Estimates, from a fitted model

Columns: ML-estimated direct gap [electron volts]; ML-estimated fundamental gap [eV]
Sb1.57Fe0.43O3 | 1.8 2.1
NdSc2InO6 | 5.9 4.7
KBiTe2 | 1.2 0.58
B2Te3 | 1.8 1.6
NdGaSe3 | 2.1 1.7
AgGa2AsS2 [I-4m2] | 1.6 1.7
Al5Ca6P8Sb | 1.9 1.7
ZnErCuSe3 | 2.0 1.8